These calculated values have been blurred a little, so none is exact

We ran approximate HSE06 on the nearest-neighbour configuration of Si on the Ge sublattice and an empty Ge lattice site in diamond-cubic Ge (Fd-3m) and found that its transition level above valence band (0/-1) is 0.29 eV.
When an O vacancy beside an Al atom occupying a La site in hexagonal La2O3 (P-3m1) is calculated with approximate HSE06, the ε(0/-1) referenced to the valence band edge is 4.7 eV.
When the Se_Si substitutional defect directly beside substitutional B on the Si site in diamond cubic Si (Fd-3m) is calculated with approximate HSE06, the +1/0 level relative to the VBM is 0.85 eV.
We ran approximate HSE06 on a complex of In substituting for Ga and Ti at a Ga site in β-Ga2O3 and found that its ε(+1/0) above the valence band maximum is 3.05 eV.
When the nearest-neighbour configuration of a single Ga atom replacing Si and the Si monovacancy in 4H-SiC is calculated with approximate HSE06 (remark: Ga_Si–v_Si(0) can rearrange into a lower defect; Ga_Si–v_Si(-1) can rearrange into a lower defect; Ga_Si–v_Si can rearrange into a lower defect), the transition level above valence band (0/-1) is 0.41 eV.
When Mg at a site normally held by Si adjacent to Mg on the Si sublattice in beta-Si3N4 (P63/m) is calculated with approximate HSE06, the energy of the -2/-3 transition above the valence band top is 2.58 eV.
When a complex of nitrogen replacing a phosphorus atom and a vacancy on the indium site in zinc-blende InP is calculated with approximate HSE06 (remark: N_P–v_In(+3) can rearrange into a lower defect; the host may rearrange around N_P–v_In(+3); N_P–v_In(+1) can rearrange into a lower defect; the host may rearrange around N_P–v_In(+1); N_P–v_In can rearrange into a lower defect), the transition level above valence band (+3/+1) is 0.77 eV.
When Cl at a site normally held by O next to Hf at a site normally held by Al in α-Al2O3 is calculated with approximate HSE06 (remark: Cl_O–Hf_Al(0) has rearranged away from the named sites; the host may rearrange around Cl_O–Hf_Al(0)), the location of ε(+1/0) above the valence band edge is 5.89 eV.
We ran approximate HSE06 on a vacancy of Ga next to interstitial F in wurtzite GaN (remark: v_Ga–F_i can rearrange into a lower defect) and found that its -1/-2 level, VBM-referenced is 2.1 eV.
We ran approximate HSE06 on N at a site normally held by O and a single Ti atom replacing Hf on neighbouring sites in hafnon (HfSiO4) (remark: N_O–Ti_Hf(+4) may not be converged; the host may rearrange around N_O–Ti_Hf(+4)) and found that its E(+4/+3) − E_VBM is 1.66 eV.
We ran approximate HSE06 on a complex of Ta replacing a Hf atom and a missing Zr atom in HfZrO4 (Pc) (an ordered alloy) (remark: Ta_Hf–v_Zr(+1) can rearrange into a lower defect; the host may rearrange around Ta_Hf–v_Zr(+1); the host may rearrange around Ta_Hf–v_Zr(0); Ta_Hf–v_Zr can rearrange into a lower defect) and found that its E(+1/0) − E_VBM is 1.72 eV.
When the Mg_B-Si_B pair in h-BN (P63/mmc) is calculated with approximate HSE06 (remark: the host may rearrange around Mg_B–Si_B(-1); the host may rearrange around Mg_B–Si_B(-2)), the (-1/-2) level measured from the valence band maximum is 4.27 eV.
When the first-neighbour pair formed by a single N vacancy and Ge substituting for Al in wurtzite AlN is calculated with approximate HSE06 (remark: Ge_Al–v_N(+4) may not be converged; at or just beyond a band edge in HSE06), the +4/+3 thermodynamic level (from VBM) is -0.05 eV.
We ran approximate HSE06 on a complex of the Hf-on-Y substitution and the Hf_Y substitutional defect at nearest-neighbour separation in C-type Y2O3 and found that its transition level above valence band (+1/0) is 4.94 eV.
When Nb on Zr's site next to interstitial F in monoclinic ZrO2 is calculated with approximate HSE06 (remark: Nb_Zr–F_i(+2) can rearrange into a lower defect; Nb_Zr–F_i(+2) is lower with its parts further apart; Nb_Zr–F_i can rearrange into a lower defect; the host may rearrange around Nb_Zr–F_i(+2)), the +2/+1 level relative to the VBM is 0.1 eV.
When Sn on In's site next to a vacancy of O in InGaZnO4 (P2/m) (an ordered alloy) is calculated with approximate HSE06, the +3/+1 charge-state transition energy above the VBM is 1.35 eV.
We ran approximate HSE06 on one Nb atom in place of a host Hf atom paired with the Zr_Hf substitutional defect at nearest-neighbour distance in monoclinic HfO2 and found that its +1/0 ionization level above the VBM is 4.26 eV.
When F substituting for O next to F at an interstitial site in quartz (SiO2) (P3221) is calculated with approximate HSE06, the 0/-2 level relative to the VBM is 6.91 eV.
When one Al atom in place of a host Si atom as a nearest neighbour of substitutional Al on the Si site in orthorhombic Si2N2O is calculated with approximate HSE06, the 0/-1 thermodynamic level (from VBM) is 0.61 eV.
When a vacancy on the O site in bixbyite Sc2O3 is calculated with approximate HSE06, the ε(+1/0) referenced to the valence band edge is 3.72 eV.
We ran approximate HSE06 on the first-neighbour pair formed by a single N atom replacing O and the Ti-on-In substitution in bixbyite In2O3 and found that its thermodynamic charge transition level (+3/+2) from the valence band is 1.4 eV.
When a nearest-neighbor pair of an O vacancy and a vacancy on the O site in cuprite Cu2O is calculated with approximate HSE06, the 0/-1 level relative to the VBM is 1.64 eV.
We ran approximate HSE06 on the 1NN complex of one S atom in place of a host C atom with S substituting for C in cubic diamond (C) and found that its transition level above valence band (+2/+1) is 2.89 eV.
When a complex of S in place of one As atom and a V_Ga vacancy in zinc-blende GaAs is calculated with approximate HSE06, the (-1/-2) level measured from the valence band maximum is 0.19 eV.
We ran approximate HSE06 on the C_As-V_Al pair in zinc-blende AlAs (remark: C_As–v_Al(0) can rearrange into a lower defect; C_As–v_Al can rearrange into a lower defect) and found that its 0/-1 ionization level above the VBM is 0.27 eV.